Estimates from a network trained on simulations for possibly hypothetical materials (not first-principles results):

When B6Ba7CrO18 in P-1 (for T = 300 K) is calculated with ML-r2SCAN+U, the κ_L at 100 nm grain size is 1.02 W/(m·K).
When Ge2LaRh9 in I41/amd is calculated with ML-r2SCAN, the lightness (L*) is 84.1.
We ran ML-r2SCAN on Ti2MnV in F-43m and found that its absorption cross section per unit volume of a small sphere in water from 700 to 1350 nm is 5.14 μm²/μm³.
When Rb4Mg4BiTe2O14 in C2/m is calculated with ML-r2SCAN, the arithmetic mean of the phonon frequencies is 324 1/cm.
We ran ML-r2SCAN on Ni5AlBi in P4/mmm and found that its solar absorptance of an opaque sample is 32.9 %.
We ran ML-r2SCAN with HSE06 band edges on interstitial H in BaGeO3 in C2/c (in the growth that favours it most) (remark: further charges may be stable) and found that its energy of formation for net charge +1 with the electron chemical potential at the VBM is -2.26 eV.
We ran ML-r2SCAN on PS3 in Cmcm and found that its average elastic wave velocity v_m is 2.24 km s⁻¹.
We ran ML-r2SCAN+U and HSE06 on BNbO8Sr4 in Cmmm and found that its intensity of the strongest IR band is 2611 km/mol.
When Al4Pd2Sr3 in C2/m is calculated with ML-r2SCAN, the single-crystal elastic constant C44 is 28.0 GPa.
When F15LuZr3 in P-1 is calculated with ML-r2SCAN shifted to the HSE06 gap + SOC, the limiting efficiency of a 0.5-micrometre-thick solar cell based on the direct absorption spectrum is 0.0 %.
We ran ML-r2SCAN on AlBa2Bi8BrO17 in P-1 and found that its minimum lattice thermal conductivity is 0.563 W/(m·K).
When BeHfSc6 in R3m is calculated with ML-r2SCAN, the fraction of daylight transmitted by a 10-nm-thick film is 26.8 %.
We ran ML-r2SCAN on Ca2LaPt9 in R-3m and found that its absorption cross section per unit volume of a small sphere in water from 700 to 1350 nm is 3.89 μm²/μm³.
We ran ML-r2SCAN on As2GaLiZn in Fdd2 and found that its specific heat at constant volume at 298 K is 0.395 J/g·K.
We ran ML-r2SCAN+U on Fe5Ni5O34Sb6Zr2 in Pmc21 and found that its largest sphere-integrated spin magnetic moment is 3.83 μ_B.
We ran ML-r2SCAN on Al2Co2La in I4/mmm and found that its single-crystal elastic constant C12 is 40 GPa.
We ran ML-r2SCAN on Al5Mo2Ni3 in Cmc21 and found that its net magnetic moment μ is 0.000 Bohr magnetons per atom.
When As4BeSn2Zn in I-4 (for T = 300 K) is calculated with ML-r2SCAN, the median phonon group velocity (heat-carrying modes) is 2.30 km s⁻¹.
We ran ML-r2SCAN on La(SO3)Cl in P21/c and found that its energy separation between the two highest valence bands is 0.000 eV.
We ran ML-r2SCAN on Mg2O15V8 in C2/c and found that its interband imaginary permittivity ε″ at 3 eV is 1.01.
When AsFSe2Sr4 in I4/mmm is calculated with ML-r2SCAN+rVV10, the m_h* (ab plane) is 0.47 m0.
When HfZrTe2S4O4 in Ima2 is calculated with ML-PBEsol, the ρ is 5.38 g cm⁻³.
When CaO3S in P21 is calculated with ML-HSE06, the optical anisotropy Δn is 0.059.
When Mo5N12Nb5O18Pu5 in C222 is calculated with ML-r2SCAN+U, the magnetisation μ_0M is 0.383 T.
When BIn5Lu6O18 in Cm is calculated with ML-r2SCAN shifted to the HSE06 gap, the c-axis refractive index at 589 nm is 1.98.
We ran ML-r2SCAN on AuLa2Zn5 in Cm and found that its interband imaginary permittivity ε″ at 1 eV is 45.4.
We ran ML-r2SCAN+rVV10 shifted to the HSE06 gap on C11H10Cl4N2Pt in P-1 and found that its birefringence (λ = 589 nm) is 0.43.
When Ca3CoGaO6 in C2/c is calculated with ML-r2SCAN+U shifted to the HSE06 gap, the n(589 nm) is 2.04.
When N2O3Zr3 in P-43m (for T = 300 K) is calculated with ML-r2SCAN, the heat-capacity-weighted anharmonic phonon linewidth as a percentage of frequency is 1.72.
When Se2TeTi3 in P-6m2 is calculated with ML-r2SCAN, the elastic modulus is 161 GPa.
When BO3Y in C2/c is calculated with ML-r2SCAN, the electronic part of the polarisability (α_el) is 5.54 Å³ per formula unit.
When Al2Ba7Pd5Pt9Si in P-31m is calculated with ML-r2SCAN, the absorption cross section per unit volume of a small sphere in water from 400 to 700 nm is 17.4 μm²/μm³.